1. SrSnO3/Ba0.5Sr0.5HfO3 on KNbO3(001): an ML model of a dielectric-dependent hybrid+SOC (remark: this method failed a lab check) conduction-band edge of Ba0.5Sr0.5HfO3 above that of SrSnO3 1.76 eV
2. amorphous SiO2/HfO2 interface modified by an oxide layer of 75 at.% Sm and 25 at.% Ba on a cation basis: ML-DFT (r2SCAN) (remark: a learned potential made the glass; this method failed a lab check; the HfO2 is largely crystalline) threshold-voltage change (ΔVTH) -0.791 V
3. cubic Bi3O11Sr3 (310) surface (space group Pn-3): ML-RPBE RPBE adsorption energy of OH 0.73 eV
4. glassy Zn-Ca-In-Al-O (cation ratio Zn:Ca:In:Al = 53:18:15:14): ML-r2SCAN+rVV10 (remark: a learned potential made the glass) E 92 GPa
5. HfSe2 (space group P-3m1), Al on Hf's site: ML-DD-RSH-CAM (remark: further charges may be stable) ε(0/-1) − Ev 0.01 eV
6. Sr2Al6O11 (space group Pnnm): ML-r2SCAN0 optical dielectric constant 2.71
7. monoclinic Co3Ho2O9Tc (space group P2): ML-r2SCAN+U bulk elastic modulus 173 GPa
8. hexagonal cobalt monocarbide (space group P63/mmc): ML-r2SCAN+rVV10 ΔEf 0.25 eV/atom
9. orthorhombic Al2MnNi7Pt24Y2 (space group Amm2): ML-DFT (r2SCAN) ΔEf -0.48 eV/atom
10. TiPt8 contact on 4H-SiC(000-1): ML-DFT (r2SCAN) energy per unit interface area 0.08 J m-2
11. orthorhombic Ca3Ge4Ir2 (space group Ima2): ML-DFT (r2SCAN) estimated bandgap 0.00 eV
12. tetragonal Co2MgV2 (space group I4/mmm): ML-DFT (r2SCAN) intraband plasma frequency 3.06 eV
13. Ta4TeSe3O22 (space group P-1): ML-DFT (r2SCAN) εs 27.9
14. LiAlAs2 (space group P-421m), As on Li's site: ML-hybrid DFT (HSE06) (remark: further charges may be stable) ε(+1/0) − Ev 0.84 eV
15. Y solute in Ag at 650 K: ML-DFT (r2SCAN) ΔG_seg at grain boundaries -0.39 eV
16. Th3OsC3 (space group P4/mmm), C migration by the interstitial mechanism, path: the easiest: ML-r2SCAN on a learned potential's paths diffusion energy barrier 0.89 eV
17. monoclinic vanadium ditelluride (space group C2/m): ML-r2SCAN+rVV10, quasi-harmonic to first order mean linear thermal expansion coefficient at 300 K from r2SCAN 16.2 10⁻⁶/K
18. Sn2Nb2O7 (space group Fd-3m): ML-DFT (r2SCAN) electron band mass 1.07 m_0
19. cubic AcGe3 (221) surface (space group Pm-3m): ML-DFT (PBEsol) surface formation energy 0.62 J m-2
20. triclinic As2Sc3Se10Si (space group P-1): ML-r2SCAN+rVV10 (remark: without LO-TO splitting) highest-frequency Γ mode without LO–TO splitting 460 cm^-1
21. orthorhombic AlAs2Sc2Se4 (space group Immm): ML-DFT (r2SCAN) estimated bandgap 0.00 eV
22. triclinic AuTe4Y5 (132) surface (space group P-1): ML-DFT (r2SCAN) surface formation energy 0.59 J m-2
23. monoclinic Ba2BiGdO6 (space group P21/c): ML-DFT (r2SCAN) electron band mass 0.61 m_0
24. Ac2Sn7Pt9O35 (space group C2/m): ML-PBEsol+U (remark: without LO-TO splitting) highest-frequency Γ mode without LO–TO splitting 711 cm^-1